Surrogate-model predictions

Compound & Functional & Remark & Ideal work of separation (W$_{sep}$) [J m⁻²] \\
\hline
thallium indium ditelluride (100) with a palladium diarsenide (111) overlayer & ML-r2SCAN+rVV10 & this method failed a lab check: work of separation & 0.87 \\
trimolybdenum silicide (111) with a diplatinum silicide (101) overlayer & ML-r2SCAN+rVV10 & - & 4.43 \\
La$_{4}$Ti$_{3}$O$_{12}$ (01-12) with a VIr$_{3}$ (111) overlayer & ML-r2SCAN+rVV10 & this method failed a lab check: work of separation & 1.81 \\
BiCuS$_{2}$ (100) with a cadmium diarsenide (100) overlayer & ML-r2SCAN+rVV10 & - & 0.64 \\
P63mc ZnS(10-10) [4H polytype] on Pnma BaH2(100) & ML-r2SCAN+rVV10 & - & 1.03 \\
Fm-3m Ag(111) on I4/mcm Ta2Si(112) & ML-r2SCAN+rVV10 & - & 2.65 \\
Mg$_{3}$Nb$_{6}$O$_{11}$ (10-10) with a BaAg$_{2}$ (011) overlayer & ML-r2SCAN+rVV10 & this method failed a lab check: work of separation & 1.24 \\
lead(II) oxide (100) with a Ba$_{2}$ZnN$_{2}$ (110) overlayer & ML-r2SCAN+rVV10 & - & 0.46 \\
PdGa (100) with a TiRu (100) overlayer & ML-r2SCAN+rVV10 & - & 3.39 \\
titanium (10-10) with a niobium monoxide (110) overlayer & ML-r2SCAN+rVV10 & - & 3.45 \\
Pnma LaYO3(001) on R-3 Ba2BiSbO6(10-14) & ML-r2SCAN+rVV10 & - & 2.24 \\
YNi$_{2}$ (100) with a V$_{3}$Sb (111) overlayer & ML-r2SCAN+rVV10 & - & 3.57 \\